Approximate values from a learned model for real and hypothetical materials (not simulated directly)

Within ML-HSE06 + spin-orbit coupling, the ZnSe–Al0.4375Ga0.5625As heterointerface (substrate: GaAs(001)) (remark: this method failed a lab check) is found to have a VBO (ZnSe relative to Al0.4375Ga0.5625As) of -0.71 eV. In0.1875Ga0.8125P/Si0.46875Ge0.53125 on GaAs0.3125P0.6875(001) was studied in ML-HSE06 + spin-orbit coupling (remark: this method failed a lab check), where its VBO (In0.1875Ga0.8125P relative to Si0.46875Ge0.53125) equals -0.66 eV. In0.4375Al0.5625As0.25P0.75/GaAs on GaAs(110) was studied in ML-HSE06 + spin-orbit coupling (remark: this method failed a lab check), where its VBO (In0.4375Al0.5625As0.25P0.75 relative to GaAs) equals -0.60 eV. the In0.1875Ga0.8125As–Al0.1875Ga0.8125As0.625P0.375 heterointerface (substrate: GaP(001)) was studied in ML-HSE06 + spin-orbit coupling (remark: this method failed a lab check), where its VBO (In0.1875Ga0.8125As relative to Al0.1875Ga0.8125As0.625P0.375) equals 0.43 eV. the AlAs0.125P0.875–GaAs heterointerface (substrate: GaAs(110)) was studied in ML-HSE06 + spin-orbit coupling (remark: this method failed a lab check), where its VBO (AlAs0.125P0.875 relative to GaAs) equals -0.88 eV. Within ML-HSE06 + spin-orbit coupling, the In0.125Al0.875N–GaN heterointerface (substrate: Mg0.1875Zn0.8125O(0001)) (remark: this method failed a lab check) is found to have a VBO (In0.125Al0.875N relative to GaN) of -0.44 eV. Within ML-HSE06 + spin-orbit coupling, In0.1875Al0.125Ga0.6875P/Al0.25Ga0.75As0.375P0.625 on GaAs0.375Sb0.625(001) (remark: this method failed a lab check) is found to have a VBO (In0.1875Al0.125Ga0.6875P relative to Al0.25Ga0.75As0.375P0.625) of -0.10 eV. Within ML-HSE06 + spin-orbit coupling, the In0.5625Ga0.4375As0.9375P0.0625–In0.375Ga0.625As heterointerface (substrate: InP(001)) (remark: this method failed a lab check) is found to have a VBO (In0.5625Ga0.4375As0.9375P0.0625 relative to In0.375Ga0.625As) of -0.06 eV. Within ML-HSE06 + spin-orbit coupling, the Al0.5625Ga0.4375As0.375P0.625–Al0.625Ga0.375As0.5P0.5 heterointerface (substrate: GaAs(001)) (remark: this method failed a lab check) is found to have a VBO (Al0.5625Ga0.4375As0.375P0.625 relative to Al0.625Ga0.375As0.5P0.5) of 0.01 eV. the Hg0.5Zn0.125Mg0.375S0.375Se0.5Te0.125–Al0.3125Ga0.6875As0.4375Sb0.5625 heterointerface (substrate: Al0.9375Ga0.0625P(110)) was studied in ML-HSE06 + spin-orbit coupling (remark: this method failed a lab check), where its VBO (Hg0.5Zn0.125Mg0.375S0.375Se0.5Te0.125 relative to Al0.3125Ga0.6875As0.4375Sb0.5625) equals -1.13 eV. the Zn0.3125Cd0.6875S–AlAs0.6875P0.3125 heterointerface (substrate: Ge(001)) was studied in ML-HSE06 + spin-orbit coupling (remark: this method failed a lab check), where its VBO (Zn0.3125Cd0.6875S relative to AlAs0.6875P0.3125) equals -0.97 eV. ZnTe/MgSe0.3125Te0.6875 on In0.25Al0.75Sb(001) was studied in ML-HSE06 + spin-orbit coupling (remark: this method failed a lab check), where its VBO (ZnTe relative to MgSe0.3125Te0.6875) equals 0.91 eV. Within ML-HSE06 + spin-orbit coupling, the GaAs0.8125P0.1875–Al0.8125Ga0.1875As heterointerface (substrate: GaAs(110)) (remark: this method failed a lab check) is found to have a VBO (GaAs0.8125P0.1875 relative to Al0.8125Ga0.1875As) of 0.41 eV. Within ML-HSE06 + spin-orbit coupling, the AlN–Mg0.1875Zn0.8125O heterointerface (substrate: In0.3125Al0.6875N(0001)) (remark: this method failed a lab check) is found to have a VBO (AlN relative to Mg0.1875Zn0.8125O) of -0.34 eV. In0.5Al0.5As0.5Sb0.5/Hg0.5Zn0.25Mg0.25Se on InAs(110) was studied in ML-HSE06 + spin-orbit coupling (remark: this method failed a lab check), where its VBO (In0.5Al0.5As0.5Sb0.5 relative to Hg0.5Zn0.25Mg0.25Se) equals 0.79 eV. the In0.9375Ga0.0625Sb–AlP0.0625Sb0.9375 heterointerface (substrate: InP(001)) was studied in ML-HSE06 + spin-orbit coupling (remark: this method failed a lab check), where its VBO (In0.9375Ga0.0625Sb relative to AlP0.0625Sb0.9375) equals 0.79 eV.